Estimated by a model fitted to DFT

Calculations on thallium indium diselenide (110) grown on trigonal lanthanum oxide (0001) with ML-estimated r²SCAN+rVV10 yield a work of separation (WoS) of 0.5 J m-2.
Calculations on BaPd(010) grown on YRh2(111) with ML-estimated r²SCAN+rVV10 yield a work of separation (WoS) of 1.8 J m-2.
With ML-estimated r²SCAN+rVV10, we obtain for tungsten mononitride (0001) grown on ditantalum nitride (0001) a work of separation (WoS) of 6.8 J m-2.
With ML-estimated r²SCAN+rVV10, we obtain for iridium(100) grown on silver hexafluorotantalate (110) (remark: this method failed a lab check: work of separation) a work of separation (WoS) of 1.1 J m-2.
With ML-estimated r²SCAN+rVV10, we obtain for Im-3m Cs(111) on P63/mmc MoSe2(0001) (remark: this method failed a lab check: work of separation) a work of separation (WoS) of 0.5 J m-2.
Calculations on zirconium monosulfide (001) grown on Sr4P2O(001) with ML-estimated r²SCAN+rVV10 (remark: this method failed a lab check: work of separation) yield a work of separation (WoS) of 0.4 J m-2.
Calculations on tungsten disilicide (001) grown on Pd13Te3(100) with ML-estimated r²SCAN+rVV10 yield a work of separation (WoS) of 3.9 J m-2.
With ML-estimated r²SCAN+rVV10, we obtain for aluminum(111) grown on lead iodide (0001) (remark: this method failed a lab check: work of separation) a work of separation (WoS) of 0.3 J m-2.
Calculations on Pbcn Mo2C(010) on Im-3m Li(110) with ML-estimated r²SCAN+rVV10 yield a work of separation (WoS) of 2.6 J m-2.
With ML-estimated r²SCAN+rVV10, we obtain for Nb3Te(110) grown on cadmium diphosphide (110) (remark: this method failed a lab check: work of separation) a work of separation (WoS) of 3.4 J m-2.
With ML-estimated r²SCAN+rVV10, we obtain for titanium monosilicide (110) grown on potassium hydride (100) (remark: this method failed a lab check: work of separation) a work of separation (WoS) of 1 J m-2.
With ML-estimated r²SCAN+rVV10, we obtain for ditantalum nitride (11-2-1) grown on lead(100) a work of separation (WoS) of 1.9 J m-2.
With ML-estimated r²SCAN+rVV10, we obtain for a film of AgMg(110) on lanthanum gallate (100) (orthorhombic perovskite structure) (remark: this method failed a lab check: a work of adhesion's change between two substrates) an interfacial cleavage energy of 1.4 J m-2.
Calculations on ErMg(111) grown on PrMg2(111) with ML-estimated r²SCAN+rVV10 yield a work of separation (WoS) of 2 J m-2.
Calculations on Fm-3m Co2FeAl(111) on P63mc CdS(10-10) with ML-estimated r²SCAN+rVV10 (remark: this method failed a lab check: work of separation) yield a work of separation (WoS) of 1.9 J m-2.
Calculations on Pm-3m YPd3(100) on F-43m CuBr(110) with ML-estimated r²SCAN+rVV10 (remark: this method failed a lab check: work of separation) yield a work of separation (WoS) of 1.5 J m-2.
Calculations on iron palladium (001) grown on PrMg2(100) with ML-estimated r²SCAN+rVV10 yield a work of separation (WoS) of 3.2 J m-2.
With ML-estimated r²SCAN+rVV10, we obtain for Pmmn Cu3Al(100) on P6/mmm YCu5(0001) a work of separation (WoS) of 3.3 J m-2.
With ML-estimated r²SCAN+rVV10, we obtain for Pnnm CuSe2(101) on I41/amd HfSiO4(110) (remark: this method failed a lab check: work of separation) a work of separation (WoS) of 0.3 J m-2.
With ML-estimated r²SCAN+rVV10, we obtain for TiRu(100) grown on lead(100) a work of separation (WoS) of 2.8 J m-2.
With ML-estimated r²SCAN+rVV10, we obtain for palladium monosilicide (111) grown on niobium(100) a work of separation (WoS) of 4.5 J m-2.
With ML-estimated r²SCAN+rVV10, we obtain for dimolybdenum boride (001) grown on Bi2GeO5(100) (remark: this method failed a lab check: work of separation) a work of separation (WoS) of 3.8 J m-2.
With ML-estimated r²SCAN+rVV10, we obtain for chromium sulfide bromide (001) grown on Ba4Ta2O9(10-10) a work of separation (WoS) of 0.2 J m-2.
Calculations on Pm-3m Ti3InN(100) on P63/mmc LaSeF(10-10) with ML-estimated r²SCAN+rVV10 (remark: this method failed a lab check: work of separation) yield a work of separation (WoS) of 0.8 J m-2.